Values estimated by a neural network for possibly hypothetical materials (not calculations):

## amorphous Ti70Cu30 oxide
ML-r2SCAN+rVV10 results
remark: a learned potential made the glass
Young's modulus: 112 GPa

## Bi$_3$Tl$_5$O [I4/mcm, tetragonal]
ML-r2SCAN results
formation energy per atom: -0.21 eV per atom

## a-SiO$_2$-Ta$_2$O$_5$-MgO (20.5 mol% Ta$_2$O$_5$ and 13.3 mol% MgO, balance SiO$_2$)
ML-r2SCAN results
remark: a learned potential made the glass
predicted bandgap with tail states: 3.84 eV

## amorphous Te81Y19 oxynitride with 9% N
ML-r2SCAN results
remark: a learned potential made the glass
energy of formation per atom: -1.72 eV per atom

## Al$_5$Mn$_2$Nb [I4/mmm, tetragonal]
ML-r2SCAN results
plasma energy: 3.16 eV

## PrBr$_3$ (10$\bar{1}$0) (P6$_3$/m)/ZrO$_2$ (110) (Fm$\bar{3}$m) junction, coincidence cell 2
ML-r2SCAN+rVV10 results
remark: this method failed a lab check
interface separation energy: 0.34 J m⁻²

## Mg$_3$Ba$_5$Cs$_2$H$_{18}$ [P$\bar{1}$, triclinic]
ML-r2SCAN results
high-frequency dielectric constant ε$_∞$ (r2SCAN): 3.73

## Ta$_2$B (001) (I4/mcm) deposited on FeGa$_3$ (001) (P4$_2$/mnm)
ML-r2SCAN+rVV10 with HSE06 band edges results
remark: this method failed a lab check
barrier height Φ$_{Bn}$: 0.46 eV